Machine-learning estimates, not calculations

At the ML-predicted HSE06 level, Cu on Hf's site next to interstitial Ni in HfO2 [Pca21] (remark: shallow levels aren't counted) shows a (−/2−) thermodynamic transition level above the valence band edge of 3.02 eV.
At the ML-predicted HSE06 level, Ag on Si's site next to a vacancy of C in 3C-SiC [F-43m] (remark: shallow levels aren't counted) shows a (+/0) thermodynamic transition level above the valence band edge of 0.59 eV.
At the ML-predicted HSE06 level, the iron–selenium complex (Fe_i–Se_O) in monoclinic ZrO2 [P21/c, #14] (remark: shallow levels aren't counted) shows a (+/0) thermodynamic transition level above the valence band edge of 3.68 eV.
At the surrogate HSE06 level, C on O's site next to interstitial O in α-quartz SiO2 [P3221] (remark: shallow levels aren't counted) shows a (+/0) thermodynamic transition level above the valence band edge of 2.73 eV.
At the ML-estimated HSE06 level, the sodium–arsenic complex (Na_i–As_Si) in c-Si (remark: shallow levels aren't counted) shows a (2+/0) thermodynamic transition level above the valence band edge of 0.87 eV.
According to estimated HSE06, the titanium–germanium complex (Ti_Ga–Ge_Ga) in wurtzite GaN [P63mc, #186] (remark: shallow levels aren't counted) has a (2+/+) thermodynamic transition level above the valence band edge of 2.37 eV.
According to surrogate HSE06, the zirconium–copper complex (Zr_Al–Cu_Al) in alpha-Al2O3 [R-3c, #167] (remark: shallow levels aren't counted) has a (2+/+) thermodynamic transition level above the valence band edge of 0.16 eV.
At the surrogate HSE06 level, the iron–selenium complex (Fe_i–Se_O) in hexagonal GeO2 (remark: shallow levels aren't counted) shows a (3+/2+) thermodynamic transition level above the valence band edge of 0.27 eV.
At the surrogate HSE06 level, the tantalum–cadmium complex (Ta_Sc–Cd_Sc) in cubic Sc2O3 (remark: shallow levels aren't counted) shows a (+/0) thermodynamic transition level above the valence band edge of 4.8 eV.
According to ML-predicted HSE06, Cl on C's site next to O on C's site in C [Fd-3m] (remark: shallow levels aren't counted) has a (3+/2+) thermodynamic transition level above the valence band edge of 0.3 eV.
According to estimated HSE06, the lithium–silicon complex (Li_i–Si_Se) in zinc-blende ZnSe [F-43m, #216] (remark: shallow levels aren't counted) has a (+/0) thermodynamic transition level above the valence band edge of 0.7 eV.
According to surrogate HSE06, the tellurium–carbon complex (Te_N–C_N) in w-AlN (remark: shallow levels aren't counted) has a (4+/3+) thermodynamic transition level above the valence band edge of 0.11 eV.
According to ML-HSE06, N on O's site next to interstitial O in HfZrO4 [Pc] (an ordered alloy) (remark: shallow levels aren't counted) has a (3+/2+) thermodynamic transition level above the valence band edge of 1.83 eV.
At the surrogate HSE06 level, the cobalt–fluorine complex (Co_i–F_O) in β-Ga2O3 [C2/m, #12] (remark: shallow levels aren't counted) shows a (2+/0) thermodynamic transition level above the valence band edge of 4.11 eV.